Learned estimates of DFT results for possibly hypothetical materials (not calculations):

Within ML-r²SCAN, Ta8PtTlC4S7 (space group R3m, #160) is found to have a longitudinal sound speed of 3.68 km/s.
Within ML-r²SCAN, NdY2B18 (space group P4/mmm) is found to have a states at Fermi level of 0.097 per eV per atom.
Within ML-r²SCAN+U, Cu2TlLiO4 (space group I4/mmm, #139) is found to have a largest atomic moment of 0.61 μB.
AgBa2V2 (space group I4/mmm, #139) was studied in ML-r²SCAN, where its elastic constant (C13) equals 15 GPa.
Within ML-r²SCAN, Pd9Sc2Ca (space group P4/mmm, #123) is found to have an interband ε2 (2 eV) of 21.6.
Within ML-r²SCAN+rVV10 shifted to the HSE06 gap, CsAtCl4 (space group I4/mcm, #140) is found to have an onset of direct absorption at 1 per μm of 3.82 eV.
Ba2Ga3Pd4Si (space group P-4m2) was studied in ML-r²SCAN, where its absorption of a small sphere in water (400 to 700 nm) equals 32.3 μm²/μm³.
Within ML-r²SCAN, Eu3Se2F4 (space group I4/mmm) is found to have a spin polarisation of current of 91 %.
Al8MnTi3Ca3 (space group Amm2, #38) was studied in ML-r²SCAN, where its width of hyperbolic range equals 0.000 eV.
Within ML-r²SCAN+U, GeInSe3 (space group R3c, #161) is found to have a magnetic moment of 0.000 μB per atom.
Ni2Ti6C (space group C2/m, #12) was studied in ML-r²SCAN, where its width of hyperbolic range equals 0.000 eV.
In2N3F15 (space group P43) was studied in ML-HSE06, where its predicted least direct gap equals 6.43 eV.